Machine-learning estimates, not calculations

[ML-estimated r2SCAN+rVV10] Fm-3m NdS(100)/P6_3/mmc Zr2InN(0001): ideal work of separation = 1.9 J m-2
[ML-estimated r2SCAN+rVV10] Au(001)–C49-structured TiSi2(111) interface (remark: this method has passed no lab check, and failed one on pairs that react): ideal work of separation = 2.2 J m-2
[ML-estimated r2SCAN+rVV10] Fm-3m Pt(111) on Cmcm ZrSi(010): ideal work of separation = 4.5 J m-2
[ML-estimated r2SCAN+rVV10] Pa-3 PdSb2(111) on Fd-3m NdPt2(111): ideal work of separation = 2.7 J m-2